Predictions of a model fitted to DFT for real and hypothetical materials

Calculations on Al<sub>Zr</sub> in Ba<sub>6</sub>SrZr(BO<sub>3</sub>)<sub>6</sub> in R-3, No. 148 (in the growth that favours it most) with ML-r²SCAN with HSE06 band edges (remark: further charges may be stable) yield a formation energy with Fermi level in mid gap of -0.97 eV.
Calculations on a (01-11)-oriented surface of Cs<sub>3</sub>V<sub>6</sub>Sn<sub>12</sub>As<sub>13</sub> in P3m1, No. 156 with ML-DFT-r2SCAN yield a work function of 3.91 eV.
Calculations on SrGeV2O8 in C2/m with ML-DFT-r2SCAN yield a hole mass of 2.19 m_e.
With ML-HSE06+SOC, we obtain for a Ge<sub>0.90625</sub>Sn<sub>0.09375</sub>/Si<sub>0.625</sub>Ge<sub>0.375</sub> heterostructure (substrate: Si(001)) (remark: this method failed a lab check) an electron barrier from the first layer into the second of -0.17 eV.